We take the ML-estimated total thermal conductivity of RbSe (rubidium selenide) (#140) to be 0.65 W/(m K).
We take the ML-estimated fundamental gap of CrTb2CuSe4 (chromium terbium copper selenide) to be 0.93 eV.